Estimates from a network trained on simulations for real and hypothetical materials (not calculations).

NiAl(110)–1L GeS interface by ML-r²SCAN+rVV10 => unrelaxed work of separation 1.3 J/m²
Pd(110)–1L WSi2N4 interface by ML-r²SCAN+rVV10 => unrelaxed work of separation 0.8 J/m²
Cr(110)–1L SnS2 interface by ML-r²SCAN+rVV10 => unrelaxed work of separation 7.6 J/m²
Rh(110)–1L SnO interface by ML-r²SCAN+rVV10 => unrelaxed work of separation 2.8 J/m²
monolayer h-BN on Pd(111) by ML-r²SCAN+rVV10 => unrelaxed work of separation 0.5 J/m²
ZrTe2–1L PtTe2 interface by ML-r²SCAN+rVV10 => unrelaxed work of separation 0.3 J/m²
TaC(100)–1L PtS2 interface by ML-r²SCAN+rVV10 => unrelaxed work of separation 1.3 J/m²
Pd(100)–1L h-BN interface by ML-r²SCAN+rVV10 => unrelaxed work of separation 0.6 J/m²
Sc(0001)–1L WSe2 interface by ML-r²SCAN+rVV10 => unrelaxed work of separation 1.8 J/m²
monolayer WS2 on Mo(111) by ML-r²SCAN+rVV10 => unrelaxed work of separation 1.6 J/m²
monolayer GaTe on CoSi2(111) by ML-r²SCAN+rVV10 => unrelaxed work of separation 0.3 J/m²
TiTe2–1L Sb2Te3 interface by ML-r²SCAN+rVV10 => unrelaxed work of separation 0.3 J/m²
PtTe–1L α-In2Se3 (tetrahedral In down) interface by ML-r²SCAN+rVV10 => unrelaxed work of separation 0.3 J/m²
Ag(111)–1L WS2 interface by ML-r²SCAN+rVV10 => unrelaxed work of separation 0.6 J/m²
monolayer TiS3 on Cd(10-10) by ML-r²SCAN+rVV10 => unrelaxed work of separation 0.5 J/m²
monolayer WSSe (Se side down) on Os(0001) by ML-r²SCAN+rVV10 => unrelaxed work of separation 1.2 J/m²
VN(100)–1L BiOI interface by ML-r²SCAN+rVV10 => unrelaxed work of separation 0.4 J/m²
HfSiS–1L PtSe2 interface by ML-r²SCAN+rVV10 => unrelaxed work of separation 0.3 J/m²
Al(111)–1L WSSe (Se side down) interface by ML-r²SCAN+rVV10 => unrelaxed work of separation 0.4 J/m²
Pt3Sn(111)–1L MoS2 interface by ML-r²SCAN+rVV10 => unrelaxed work of separation 0.9 J/m²
monolayer h-BN on In(001) by ML-r²SCAN+rVV10 => unrelaxed work of separation 0.3 J/m²
HfSiS–1L ZrSe3 interface by ML-r²SCAN+rVV10 => unrelaxed work of separation 0.3 J/m²
TaS2–1L HfSe2 interface by ML-r²SCAN+rVV10 => unrelaxed work of separation 0.3 J/m²
V(110)–1L phosphorene interface by ML-r²SCAN+rVV10 => unrelaxed work of separation 5.7 J/m²